Formula; Symmetry; System; Method; Remark; Valence band maximum below the vacuum level [eV]
Zr3Si4Ge2N12(310) surface; I-4; from the bulk band edges; ML-r²SCAN; -; 5.91
Fr7Pa2Br8Cl22(11-1) surface; Cc; from the bulk band edges; ML-r²SCAN+rVV10; -; 5.83
Ho2Se3(001) surface; Pnma; from the bulk band edges; ML-r²SCAN+rVV10; 4f levels left out; 4.95
Ba2SrSb2; P21/c; (11-1) surface, from the bulk band edges; ML-HSE06; -; 3.36